| crystal | space group | system | functional | remark | result |
|---|---|---|---|---|---|
| GeMg₆O₈ | Fm-3m | - | ML-r²SCAN | - | static permittivity 9 |
| Al₂ErF₁₆Sr₂U | P-1 | - | ML-r²SCAN+U | 4f levels left out | predicted band gap 2.2 eV |
| Ga₃Rb₂SmTe₆ | Pmm2 | - | ML-DD-RSH-CAM with spin-orbit coupling | 4f levels left out | predicted band gap 1.3 eV |
| Be₂CN₂O | P6₃/mmc | - | ML-r²SCAN | - | shear modulus 84 GPa |
| amorphous Si76Ga18Cu6 oxide | - | - | ML-r²SCAN+rVV10 | a learned potential made the glass | formation energy -2.7 eV/atom |
| a-As₀.₅₈Se₀.₃₂Ge₀.₁ | - | - | an ML model of a learned potential | - | density 4.4 g/cm³ |
| AgSe₂Te₂TlZn₂ | Cm | silver hopping between interstitial positions, ion charge: 1, path: the easiest | ML-r²SCAN on a learned potential's paths | - | migration barrier 0.2 eV |
| Au₃C₃La | P2/m | (101) facet | ML-r²SCAN | - | work function 4.0 eV |
| amorphous silicon boron oxynitride (B/(Si+B) = 0.2, N/(N+O) = 0.59) | - | - | ML-r²SCAN+rVV10 | a learned potential made the glass | Young's modulus 164 GPa |
| Cu₂Ni₃Sb₈Te₁₅ | I4/mmm | - | ML-r²SCAN+rVV10 | - | plasma frequency 2.7 eV |
| Al₂O₅Ti | Cmcm | - | ML-r²SCAN | without LO-TO splitting | top optical phonon 882 cm⁻¹ |
| O₄V₂Zn | P1 | - | ML-r²SCAN+U | - | energy of formation -2.3 eV per atom |